At the ML-r2SCAN level, Sr2MoS5 in I4mm shows a static dielectric constant of 16.5.

At the ML-r2SCAN level, a (10-11)-oriented surface of ordered NbTe1.5S0.5 in P3m1, no. 156 shows a work function of 5.14 eV.

According to ML-HSE06, CsV2Cl8 in C2/m has an estimated band gap of 0.00 eV.

According to ML-r2SCAN+rVV10, amorphous 76SiO2·24ZnO (remark: a learned potential made the glass) has a density of 2.71 g/cm³.

At the ML-r2SCAN level, Ca9SeS2O18 in P2_1/c, no. 14 (remark: without LO-TO splitting) shows a highest zone-center phonon frequency of 1003 cm-1.

At the ML-r2SCAN with HSE06 band edges level, v_W in double perovskite Sr2CaWO6 in P2_1/c, no. 14 (remark: further charges may be stable) shows a transition level above valence band (0/-1) of 2.28 eV.

At the ML-r2SCAN level, Ba4Fe6Co3Sb2Te10 in Pmmn, no. 59 shows a formation energy of -0.65 eV/atom.

At the ML-r2SCAN+rVV10 level, K3Li6AsP2Se12 in P-1 shows a mean electron effective mass of 1.43 m_e.

According to ML-HSE06+SOC, AlxGa1−xSb (x = 0.3125)/AlxGa1−xSb (x = 0.8125) on In0.625Al0.375As(001) (remark: this method failed a lab check) has an electron barrier from the first layer into the second of -0.08 eV.

At the ML-r2SCAN level, a (110)-oriented surface of Sr2Th2Ge3 in I2_13, no. 199 shows a surface energy of 0.97 J/m2.

According to ML-DD-RSH-CAM, v_As in ordered InAs0.5P0.5 in R3m, no. 160 (remark: further charges may be stable) has a transition level above valence band (+1/0) of 0.76 eV.

At the ML-r2SCAN level, Sr2Cu8Fe6O15 in C2, no. 5 (remark: without LO-TO splitting) shows a highest zone-center phonon frequency of 743 cm-1.